Output of a DFT surrogate for possibly hypothetical materials (not calculations):

At the ML-r2SCAN+U level, Fe2Cr(AsO4)3 (#167) shows an electron effective mass m* of 17 mₑ. At the ML-r2SCAN+rVV10 level, C16H14N2S3 (#2) shows an electron effective mass m* of 5 mₑ. According to ML-r2SCAN+rVV10, KTbSiS4 (#4) has an electron effective mass m* of 1.4 mₑ. According to ML-r2SCAN meta-GGA, Al5P3Se3 (Pm-3m) has an electron effective mass m* of 0.3 mₑ. According to ML-r2SCAN meta-GGA, SrLaGaZrO6 (#7) has an electron effective mass m* of 2.3 mₑ. At the ML-r2SCAN+rVV10 level, K12CaYb2RuBr22 (P1) shows an electron effective mass m* of 33 mₑ. At the ML-r2SCAN+U level, CuMnCrO4 (P4122) shows an electron effective mass m* of 1.8 mₑ. At the ML-r2SCAN meta-GGA level, CuSbAsO6 (#15) shows an electron effective mass m* of 7 mₑ.